Rough figures, taken from calculations and perturbed at random.

The table lists the approximate r2SCAN+rVV10 with HSE06 band edges valence band offset ΔE_v (positive if lower in SnSe2) for the SnSe2/HfNBr vdW heterojunction (remark: this method failed a lab check: barrier for holes) as about -0.41 eV.
Applied to the O-terminated diamond (111)/Ni3Si interface (remark: this method failed its lab check), approximate r2SCAN with HSE06 band edges gives the Schottky barrier to the valence band as about 1.0 eV.
In the approximate r2SCAN+rVV10 description of Fd-3m ZrMo2 (100) grown on I4_1md TaAs (001), the ideal work of separation (W_sep) is about 5.51 J/m2.
As for F_i at the Ge/Si(001) heterointerface (1.69×10¹⁴ per cm²), the solute segregation energy ΔE_seg referenced to a bulk-like site in Ge with approximate HSE06 comes out at -0.2 eV.
For C222_1 Y3TaO7 (010) contacted by Fd-3m YIr2 (100) (remark: this method failed a lab check: a barrier's change between two metals on one substrate), the approximate r2SCAN+rVV10 with HSE06 band edges Schottky barrier to the valence band is 4.6 eV.
Using approximate HSE06, we find that the pairing energy (positive = bound) for Al_Y[+1] + Zr_Y[+1] ⇌ (Al_Y–Zr_Y)[+2] for a complex of Al incorporated on the Y sublattice and Zr incorporated on the Y sublattice in bixbyite Y2O3 is 0.35 eV.
Modelling diffusion of the Nb_Al-V_Al complex in fcc Al with approximate r2SCAN, one finds that the monovacancy formation energy is 0.98 eV.
Based on approximate HSE06, the pairing energy (positive = bound) for neutral defects for a complex of Ga incorporated on the Al sublattice and Zr incorporated on the Al sublattice in wurtzite AlN (P6_3mc, No. 186) is estimated at about 0.11 eV.
When the Ge (110)/MgAg interface (remark: this method failed its lab check) is treated with approximate r2SCAN with HSE06 band edges, the Schottky barrier to the conduction band is about 1.21 eV.
Result for Cr in Ti at 450 K, approximate r2SCAN level, minimum segregation energy: about -0.30 eV.
The approximate r2SCAN prediction for the three-dimensional diffusion barrier (upper limit) of Be migration by the interstitial mechanism in Si3N4 (P63/m, β-phase, charge +2) is about 0.62 eV.
Q: What is the approximate HSE06 metastable E(-1/-2) - E_VBM for C on O's site next to Ti on Hf's site in monoclinic HfO2 (P21/c)? A: about 3.0 eV.
Q: What is the approximate HSE06 pairing energy (positive = bound) for neutral defects for F on O's site next to Zn on In's site in bixbyite In2O3 (Ia-3)? A: 2.01 eV.
Method: approximate r2SCAN; property: change in ΔE_v and ΔE_c (Si0.75Ge0.25 − Si); structure: O in an interfacial interstitial site of the Si0.75Ge0.25/Si(001) heterostructure (0.84×10¹⁴ per cm²) (remark: the alloy is an ordered stand-in; a nearly equal site gives another shift); value: about 0.02 eV.
Method: approximate HSE06; property: pairing energy (positive = bound) for neutral defects; structure: a complex of Si incorporated on the Hf sublattice and a Zr monovacancy in HfZrO4 (Pc, No. 7, an ordered alloy) (remark: Si_Hf–v_Zr(0) can rearrange into a lower defect; the host may rearrange around Si_Hf–v_Zr(0); Si_Hf–v_Zr can rearrange into a lower defect; v_Zr(0) can rearrange into a lower defect; the host may rearrange around v_Zr(0); v_Zr can rearrange into a lower defect); value: about 1.09 eV.
This section concerns tantalum containing dissolved lithium at 650 kelvin, whose minimum segregation energy in approximate r2SCAN is -1.0 eV.
Turning to P4_2/ncm AuBr (001) on top of P-3m1 La2O2Se (01-11), the approximate r2SCAN+rVV10 with HSE06 band edges valence band offset ΔE_v (positive if lower in La2O2Se) amounts to -0.57 eV.
